Properties predicted by machine learning for known or invented materials (not first-principles results)

| crystal | space group | system | functional | remark | result |
|---|---|---|---|---|---|
| tetragonal SnO2(100) on cubic Bi4Si3O12(110) | - | - | ML-r2SCAN+rVV10 | this method failed a lab check | work per unit area to separate the interface into two free surfaces 1.00 J/m2 |
| magnesium molybdate | No. 88 | oxygen diffusion via vacancies, ion charge: -2, path: the easiest | ML-r2SCAN on a learned potential's paths | - | activation energy for migration 0.66 eV |